Estimates for ideal, clean interfaces

| Compound | Theory | Remark | Work of separation [J/m²] |
|---|---|---|---|
| TbHg(110) (Pm-3m)/Ca2Si(011) (Pnma) interface | ML-r2SCAN+rVV10 | this method failed a lab check: work of separation | 1.5 |
| Ti(0001) (P6_3/mmc)/Ta5Si3(110) (I4/mcm) interface | ML-r2SCAN+rVV10 | - | 5.09 |
| Al(111) on V2C(111) (ζ-Fe2N structure) | ML-r2SCAN+rVV10 | this method has passed no lab check, and failed one on pairs that react | 3.25 |
| HfMo2(100) (Fd-3m)/TiTe2(0001) (P-3m1) interface | ML-r2SCAN+rVV10 | - | 2.06 |